Estimated by a model fitted to DFT

cubic BaZrO$_3$(100) covered by tetragonal Ta$_4$N$_5$(100) by ML-estimated r²SCAN+rVV10 (remark: this method failed a lab check: work of separation) -> separation work 1.6 J m⁻²
cubic GaN(111)A covered by cubic CsHgF$_3$(100) by ML-estimated r²SCAN+rVV10 -> separation work 2.35 J m⁻²
P6/mmm LaGa2(0001) on P6/mmm YGa2(10-11) by ML-estimated r²SCAN+rVV10 -> separation work 2.19 J m⁻²
orthorhombic Ru$_2$Si(010) covered by cubic YIr$_2$(100) by ML-estimated r²SCAN+rVV10 -> separation work 3.9 J m⁻²